Estimates, from a fitted model

For each compound: ML-estimated thermal conductivity [W/(m K)]; ML-estimated tensile modulus [gigapascals]
AlGe2HO6: 5.4 130
Li2AuLuF8: 1.49 64
Sn0.53Ge0.47Se: 0.93 41
Ca3GaSb3: 1.48 59
Na2Ta3S6: 5.8 100
Ta7Ni2Cl6: 2.03 77
Ba2Ti2V4H2O17: 1.61 90
Y0.99Ho0.01VO4: 9.4 140